Compound  Functional  Electron barrier [eV]
Re(0001) on ZnF2(110) (rutile structure)  ML-r2SCAN+rVV10 with HSE06 band edges  1.77
Al3Sc(111) on top of Sc2O3(110)  ML-r2SCAN+rVV10 with HSE06 band edges  1.62
Fe(110) on top of α-silicon nitride-structured Si3N4(0001)  ML-r2SCAN+rVV10 with HSE06 band edges  3.73
Ag(001) on top of ZnTiO3(10−14)  ML-r2SCAN+rVV10 with HSE06 band edges  1.17
Ni(001) on top of MgSiN2(100)  ML-r2SCAN+rVV10 with HSE06 band edges  3.26
Pb(111) on CaTiO3(100) (orthorhombic perovskite structure)  ML-r2SCAN+rVV10 with HSE06 band edges  0.23
W(110) on top of rutile-structured GeO2(101)  ML-r2SCAN+rVV10 with HSE06 band edges  0.50
Ni(001) on top of Sc2Si2O7(110)  ML-r2SCAN+rVV10 with HSE06 band edges  2.00
Ni(111) on Li2O(110) (antifluorite structure)  ML-r2SCAN+rVV10 with HSE06 band edges  3.62
Nb(110) on top of Si2N2O(010)  ML-r2SCAN+rVV10 with HSE06 band edges  3.69
Pt(111) on top of NaTaO3(010)  ML-r2SCAN+rVV10 with HSE06 band edges  1.32
TiAl(101) on top of Nb2O5(111)  ML-r2SCAN+rVV10 with HSE06 band edges  0.26
Pb(001) on top of AlF3(10−10)  ML-r2SCAN+rVV10 with HSE06 band edges  1.67
TiN(001) on top of baddeleyite-structured ZrO2(001)  ML-r2SCAN+rVV10 with HSE06 band edges  0.87
Zn(0001) on top of PbF2(111)  ML-r2SCAN+rVV10 with HSE06 band edges  2.03
Ag(001) on top of LiTaO3(11−20)  ML-r2SCAN+rVV10 with HSE06 band edges  1.14